# Neural-network predictions for possibly hypothetical materials (not first-principles results)

Calculations on the Rh(111)/scheelite-structured LiYF4(101) interface with ML-r2SCAN+rVV10 with HSE06 band edges yield an n-type Schottky barrier of 4.65 eV.

Calculations on the Ag(001)/Li-ended γ-LiAlO2-structured LiAlO2(101) interface with ML-r2SCAN+rVV10 with HSE06 band edges yield an n-type Schottky barrier of 2.90 eV.

With ML-r2SCAN+rVV10 with HSE06 band edges, we obtain for the Mo(110)/Sr-ended orthorhombic perovskite-structured SrSnO3(010) interface an n-type Schottky barrier of -0.13 eV.

With ML-r2SCAN+rVV10 with HSE06 band edges, we obtain for Co(0001) on C(001) (diamond structure) an n-type Schottky barrier of 4.37 eV.

With ML-r2SCAN+rVV10 with HSE06 band edges, we obtain for W(110) on MgO(110) (rock salt structure) an n-type Schottky barrier of 2.55 eV.

With ML-r2SCAN+rVV10 with HSE06 band edges, we obtain for the Pd(001)/orthorhombic perovskite-structured CaSnO3(001) interface an n-type Schottky barrier of 1.25 eV.

With ML-r2SCAN+rVV10 with HSE06 band edges, we obtain for the Zn(0001)/thortveitite-structured Sc2Si2O7(111) interface an n-type Schottky barrier of 2.00 eV.

With ML-r2SCAN+rVV10 with HSE06 band edges, we obtain for K(110) on TiO2(101) (anatase structure) an n-type Schottky barrier of -0.04 eV.

Calculations on the Re(0001)/monoclinic tungsten trioxide-structured WO3(001) interface with ML-r2SCAN+rVV10 with HSE06 band edges yield an n-type Schottky barrier of 0.21 eV.

With ML-r2SCAN+rVV10 with HSE06 band edges, we obtain for the Rh(111)/scheelite-structured HfGeO4(001) interface an n-type Schottky barrier of 2.33 eV.

With ML-r2SCAN+rVV10 with HSE06 band edges, we obtain for the Os(0001)/rock salt-structured BaO(001) interface an n-type Schottky barrier of 1.96 eV.

With ML-r2SCAN+rVV10 with HSE06 band edges, we obtain for the CuZn(110)/ZrO2-ended cubic perovskite-structured BaZrO3(001) interface an n-type Schottky barrier of 1.75 eV.

Calculations on Tl(0001) on Ta3N5(011) (pseudobrookite structure) with ML-r2SCAN+rVV10 with HSE06 band edges yield an n-type Schottky barrier of 0.00 eV.

Calculations on the Pb(111)/Sr-ended orthorhombic perovskite-structured SrHfO3(010) interface with ML-r2SCAN+rVV10 with HSE06 band edges yield an n-type Schottky barrier of 2.75 eV.

With ML-r2SCAN+rVV10 with HSE06 band edges, we obtain for the Fe(110)/HfO2(110) (polar orthorhombic hafnia type) interface an n-type Schottky barrier of 2.41 eV.

Calculations on the La(001)/olivine-structured BeAl2O4(100) interface with ML-r2SCAN+rVV10 with HSE06 band edges yield an n-type Schottky barrier of 3.73 eV.

With ML-r2SCAN+rVV10 with HSE06 band edges, we obtain for Ba(110) on La-ended La2SiO5(010) (X1 oxyorthosilicate structure) an n-type Schottky barrier of 1.11 eV.

Calculations on the Be(0001)/ZrO2(210) (polar orthorhombic hafnia type) interface with ML-r2SCAN+rVV10 with HSE06 band edges yield an n-type Schottky barrier of 1.84 eV.

Calculations on the Cu3Au(111)/β-YF3-structured YF3(001) interface with ML-r2SCAN+rVV10 with HSE06 band edges yield an n-type Schottky barrier of 4.62 eV.

Calculations on the V(110)/spinel-structured ZnAl2O4(001) interface with ML-r2SCAN+rVV10 with HSE06 band edges yield an n-type Schottky barrier of 1.70 eV.

With ML-r2SCAN+rVV10 with HSE06 band edges, we obtain for the Hf(0001)/orthorhombic perovskite-structured CaZrO3(001) interface an n-type Schottky barrier of 0.86 eV.

Calculations on the Cr(110)/Si3N4(10−10) (α-silicon nitride type) interface with ML-r2SCAN+rVV10 with HSE06 band edges yield an n-type Schottky barrier of 3.61 eV.

Calculations on Ta(110) on Ta2O5(110) (B-type pentoxide structure) with ML-r2SCAN+rVV10 with HSE06 band edges yield an n-type Schottky barrier of 0.69 eV.

With ML-r2SCAN+rVV10 with HSE06 band edges, we obtain for the Ni(111)/Ga2O3(01−12) (corundum type) interface an n-type Schottky barrier of 1.51 eV.